Estimates for ideal, clean interfaces

When a tetragonal V₃B₂(100)/cubic SrF₂(111) stack is calculated with ML-predicted r2SCAN+rVV10 (remark: this method failed a lab check: work of separation), the work of separation is 0.93 J/m².
When a rhombohedral CdCl₂(0001)/tetragonal MnF₂(110) stack is calculated with ML-predicted r2SCAN+rVV10, the work of separation is 0.23 J/m².